# Neural-network predictions for real and hypothetical materials (not calculations)

Calculations on a neutral Vac_O center in V2PbO7 (Pa-3, cubic) (O-rich limit) with ML-r²SCAN yield an E_f (unrelaxed) of 3.7 eV.
With ML-r²SCAN, we obtain for a neutral V_Co center in CoLaF6 (P-1, triclinic) (Co-rich limit) an E_f (unrelaxed) of 9 eV.
Calculations on a neutral V_O center in cubic nickel oxide (O-rich limit) with ML-r²SCAN yield an E_f (unrelaxed) of 4.4 eV.
Calculations on a neutral Ca vacancy in CaAg2Sn2 (I4/mmm) (Ca-rich) with ML-r²SCAN yield an E_f (unrelaxed) of 3.2 eV.
With ML-r²SCAN, we obtain for a neutral Mn vacancy in Ti4Mn2Rh (Fd-3m) (Mn-rich) an E_f (unrelaxed) of 1.7 eV.
With ML-r²SCAN, we obtain for a neutral V_Al center in AlHf3N (Cmcm, orthorhombic) (Al-rich limit) an E_f (unrelaxed) of 3.3 eV.
With ML-r²SCAN, we obtain for a neutral V_N center in YTb2N (P-3m1, trigonal) (N-rich limit) an E_f (unrelaxed) of 4.4 eV.
Calculations on a neutral P vacancy in Zn3SiSn2P6 (P42/m) (P-rich) with ML-r²SCAN yield an E_f (unrelaxed) of 2.8 eV.
With ML-r²SCAN, we obtain for a neutral V_Pt center in In4PtSr (Pmma, orthorhombic) (Pt-rich limit) an E_f (unrelaxed) of 2.2 eV.
Calculations on a neutral V_P center in LaRbP4O12 (C2/c, monoclinic) (P-rich limit) with ML-r²SCAN yield an E_f (unrelaxed) of 16 eV.
Calculations on a neutral V_Pa center in PaFrF6 (R-3, rhombohedral) (Pa-rich limit) with ML-r²SCAN yield an E_f (unrelaxed) of 20 eV.
Calculations on a neutral V_O center in Ti2Cd3O7 (Cmc21, orthorhombic) (O-rich limit) with ML-r²SCAN yield an E_f (unrelaxed) of 4.6 eV.
With ML-r²SCAN, we obtain for a neutral V_Cu center in copper (Cu) (Cu-rich limit) an E_f (unrelaxed) of 1.2 eV.
Calculations on a neutral V_Fe center in Fe2LuGe2 (I4/mmm, tetragonal) (Fe-rich limit) with ML-r²SCAN yield an E_f (unrelaxed) of 1.3 eV.
With ML-r²SCAN, we obtain for a neutral V_Rh center in Rh4Zn8B (Fd-3m, cubic) (Rh-rich limit) an E_f (unrelaxed) of 2.0 eV.
Calculations on a neutral V_H center in C8H8ZnN6Se2 (P21/c, monoclinic) (H-rich limit) with ML-r2SCAN+rVV10 yield an E_f (unrelaxed) of 2.8 eV.